| Formula | Space group | Case | Method | Remark | Result |
|---|---|---|---|---|---|
| Cu$_{2}$Nb$_{4}$O$_{11}$ | P$\bar{4}$2m | (101)-oriented surface | ML-r2SCAN+U | - | valence band maximum below the vacuum level 6.09 eV |
| monolayer SnSe on AuAl2(111) | - | - | ML-r2SCAN+rVV10 | - | unrelaxed W$_{sep}$ 1.16 J/m^2 |
| amorphous Y0.8Ta0.2O1.7 on Ga2AsP | - | - | ML-r2SCAN with hybrid band edges | a learned potential made the glass; this method failed a lab check | conduction band offset (CBO, Y$_{0.8}$Ta$_{0.2}$O$_{1.7}$ relative to Ga$_{2}$AsP) 1.43 eV |
| melt-quenched amorphous magnesium silicon titanium oxide (Si/(Mg+Si+Ti) = 0.35, Ti/(Mg+Si+Ti) = 0.22) | - | - | ML-r2SCAN meta-GGA | a learned potential made the glass | estimated band gap including tail states 3.25 eV |
| Au$_{3}$ScO$_{6}$ | P$\bar{1}$ | N atom occupying an O lattice site (N$_{O}$) | ML-HSE06 hybrid DFT | further charges may be stable | (0/-1) defect level above the top of the valence band 2.10 eV |
| SrZr(PO$_{4}$)$_{2}$ | P$\bar{1}$ | - | ML-r2SCAN, quasi-harmonic to first order | - | r2SCAN-calculated average linear thermal expansivity at T = 300 K 10.3 10⁻⁶/K |
| Sr$_{3}$Pt$_{2}$Sb$_{3}$ | Cmcm | - | ML-r2SCAN+rVV10 | - | heat of formation -1.07 eV atom⁻¹ |
| UO$_{2}$(TeO$_{3}$) | P2$_{1}$/m | (011)-oriented surface | ML-r2SCAN+rVV10 | - | valence band maximum below the vacuum level 7.09 eV |
| A15 wolfram | - | dilute limit of Ti doping | ML-r2SCAN meta-GGA | - | solution energy referenced to the solute's elemental chemical potential -0.39 eV |
| gallium antimonide/In$_{0.1875}$Al$_{0.3125}$Ga$_{0.5}$Sb heterostructure (substrate: InP(001)) | - | - | ML-HSE06 with spin–orbit coupling | this method failed a lab check | conduction band offset E$_{c}$(In$_{0.1875}$Al$_{0.3125}$Ga$_{0.5}$Sb) − E$_{c}$(GaSb) -0.03 eV |
| SrCa$_{3}$Ge$_{3}$ | Cmmm | - | ML-r2SCAN meta-GGA | - | estimated energy band gap 0.00 eV |
| Al3Ta on amorphous ZrO2 with 4.5 O/nm² between them | - | - | ML-r2SCAN meta-GGA | a learned potential made the glass | rigid work of separation 2.89 J/m^2 |
| SnB$_{2}$O$_{4}$ | Pbcn | (001)-oriented surface | ML-r2SCAN+rVV10 | - | valence band maximum below the vacuum level 5.61 eV |
| Na$_{14}$V$_{9}$O$_{17}$F$_{8}$ | P$\bar{3}$ | - | ML-r2SCAN+U | - | hole effective mass m$_{h}$* 7.7 m_e |
| palladium(111)/arsenic telluride (001) | - | - | ML-r2SCAN+rVV10 with HSE06 band edges | this method failed a lab check | Schottky barrier height for electrons 0.23 eV |
| In$_{x}$Al$_{1-x}$As (x = 0.75)/In$_{0.25}$Al$_{0.75}$As$_{0.6875}$Sb$_{0.3125}$ heterostructure (substrate: GaSb(001)) | - | - | ML-HSE06 with spin–orbit coupling | this method failed a lab check | conduction band offset E$_{c}$(In$_{0.25}$Al$_{0.75}$As$_{0.6875}$Sb$_{0.3125}$) − E$_{c}$(In$_{0.75}$Al$_{0.25}$As) 0.72 eV |